Estimates for ideal, clean interfaces

## trigonal PtTe$_{2}$(0001) grown on cubic ScAl$_{3}$(111)
estimated r2SCAN+rVV10 results
work of separation: 1.03 J/m²

## Fm-3m Ni(100) on R-3m PtTe(0001)
estimated r2SCAN+rVV10 results
work of separation: 2.23 J/m²

## trigonal HfTe$_{2}$(0001) grown on trigonal Ag$_{2}$BaS$_{2}$(0001)
estimated r2SCAN+rVV10 results
remark: this method failed a lab check: work of separation
work of separation: 0.53 J/m²

## orthorhombic CsO(010) grown on tetragonal Bi$_{2}$O$_{2}$Se(103)
estimated r2SCAN+rVV10 results
work of separation: 0.57 J/m²

## tetragonal Sn(101) grown on monoclinic Y$_{2}$GeO$_{5}$(20$\bar{1}$)
estimated r2SCAN+rVV10 results
remark: this method failed a lab check: work of separation
work of separation: 0.55 J/m²

## Ni(001) on MoB2(10−14) (rhombohedral MoB2 structure)
estimated r2SCAN+rVV10 results
remark: this method has passed no lab check, and failed one on pairs that react
work of separation: 4.34 J/m²

## cubic Si(100) grown on tetragonal ZnAl$_{2}$Se$_{4}$(100)
estimated r2SCAN+rVV10 results
work of separation: 1.15 J/m²

## P63/mmc Ti3AlC2(0001) on P63/mmc Mo2GaC(0001)
estimated r2SCAN+rVV10 results
work of separation: 5.74 J/m²